Rough figures, taken from calculations and perturbed at random

approximate HSE06 run on α-quartz SiO2 [P3221], B occupying one Si site and Sn substituting for Si side by side (remark: the host may rearrange around B_Si–Sn_Si(+1)) finished: binding energy (positive if they attract) (B_Si(+1) + Sn_Si(0) → B_Si–Sn_Si(+1)) = -0.15 eV
approximate HSE06 run on o-HfO2 [Pca21], C_O substitution finished: transition level above valence band (+1/-1) = 2.84 eV
approximate r2SCAN run on YOF, As in interstitial configuration with charge -1, rhombohedral (remark: The lowest form's or the saddle's largest moves, in the smaller cell and then in HSE06, add up to over 0.8 Å, so HSE06's value is less sure) finished: diffusion barrier (in all three dimensions) = 0.93 eV
approximate HSE06 run on cubic Y2O3 [Ia-3], Si replacing an Y atom (remark: some electrons of Si_Y(-2) may be the host's own) finished: -1/-2 thermodynamic level (from VBM) = 5.52 eV